Approximate values: calculated results with some random noise added.

The value we adopt for the approximate r²SCAN shift of the band offsets (Ge less Si0.25Ge0.75) of C in place of Ge or Si at the interface of Ge on Si0.25Ge0.75(001) (0.79×10¹⁴ per cm²) (remark: the alloy is an ordered stand-in) is about -0.01 eV.
The predicted shift of the band offsets (Al0.25Ga0.75As less GaAs) for Sb in place of As at the interface of Al0.25Ga0.75As on GaAs(001) (1.56×10¹⁴ per cm²), using approximate r²SCAN, is 0.00 eV.
If you need the shift of the band offsets (InAs less GaSb) for aluminum occupying the gallium site at the boundary between the InAs layer and the underlying GaSb(001) (sheet concentration of 1.33×10¹⁴ atoms/cm²), approximate r²SCAN gives about -0.01 eV.
Based on approximate r²SCAN, the shift of the band offsets (In0.5Ga0.5As less InP) for substitutional N on the As or P site at the In₀.₅Ga₀.₅As/InP(001) heterointerface (sheet concentration of 1.43×10¹⁴ atoms/cm²) is estimated at about -0.04 eV.
Density functional theory with approximate HSE06 puts the shift of the band offsets (In0.5Ga0.5As less InP) for substitutional Al on the Ga or In site at the In₀.₅Ga₀.₅As/InP(001) heterointerface (sheet concentration of 1.43×10¹⁴ atoms/cm²) at about 0.00 eV.
Within the approximate r²SCAN approximation, the shift of the band offsets (Ge less Si) for O_i at the Ge/Si(001) heterointerface (sheet concentration of 1.69×10¹⁴ atoms/cm²) (remark: a nearly equal site gives another shift) takes the value about 0.04 eV.
If approximate r²SCAN is used for the In₀.₅Al₀.₅P/In₀.₅Ga₀.₅P(001) heterojunction with an interfacial H interstitial (sheet concentration of 1.55×10¹⁴ atoms/cm²), the resulting shift of the band offsets (In0.5Al0.5P less In0.5Ga0.5P) is about -0.03 eV.
[approximate HSE06] The shift of the band offsets (InAs less GaSb) for P in place of Sb at the interface of InAs on GaSb(001) (1.33×10¹⁴ per cm²) is 0.0 eV.
Within approximate HSE06, the shift of the band offsets (AlAs less GaAs) for N in place of As at the interface of AlAs on GaAs(001) (1.56×10¹⁴ per cm²) comes to 0.03 eV.
For the shift of the band offsets (Si less Si0.75Ge0.25) of N_Ge or N_Si at the interface between Si and the Si₀.₇₅Ge₀.₂₅(001) substrate (sheet concentration of 0.83×10¹⁴ atoms/cm²) (remark: another sort of site lies lower; the alloy is an ordered stand-in; a nearly equal site gives another shift), approximate r²SCAN yields -0.03 eV.
Entry for Pb in place of Ge or Si at the interface of Si0.75Ge0.25 on Si(110) (0.6×10¹⁴ per cm²) (remark: the alloy is an ordered stand-in): approximate r²SCAN shift of the band offsets (Si0.75Ge0.25 less Si) = -0.01 eV.
The approximate HSE06 number for the shift of the band offsets (Ge less Si) of Sn replacing Ge or Si at the interface between Ge and the Si(110) substrate (sheet concentration of 1.59×10¹⁴ atoms/cm²) is -0.02 eV.
Approximate HSE06 predicts the shift of the band offsets (Al0.25Ga0.75N less GaN) for arsenic occupying the nitrogen site at the boundary between the Al₀.₂₅Ga₀.₇₅N layer and the underlying GaN(0001) (sheet concentration of 2.85×10¹⁴ atoms/cm²) to be about -0.21 eV.
In this work, the shift of the band offsets (Si0.5Ge0.5 less Ge) for substitutional Sn on Ge or Si sites at the Si₀.₅Ge₀.₅/Ge(001) interface (sheet concentration of 0.78×10¹⁴ atoms/cm²) (remark: the alloy is an ordered stand-in) at the approximate r²SCAN level is 0.00 eV.
Q: What is the approximate HSE06 shift of the band offsets (Si0.75Ge0.25 less Si) for Pb in place of Ge or Si at the interface of Si0.75Ge0.25 on Si(110) (1.19×10¹⁴ per cm²) (remark: the alloy is an ordered stand-in)? A: about 0.0 eV.
